Ir3Y2Ge5 [#72] was studied in ML-r2SCAN, where its plasma frequency equals 2.50 eV.
SnAgSr2 [#225] was studied in ML-r2SCAN, where its plasma frequency equals 3.52 eV.
Within ML-r2SCAN, PdZrCu [#129] is found to have a plasma frequency of 4.20 eV.
Y5Fe2B2Pd6 [#15] was studied in ML-r2SCAN, where its plasma frequency equals 1.92 eV.